AcGaO3 (Imma, No. 74); ML-DFT (r2SCAN); density of states effective mass for electrons: 0.30 m₀
Au2Co3RhIn2 (Pn-3m, No. 224); ML-DFT (r2SCAN); electronic DOS g(EF): 0.389 per eV per atom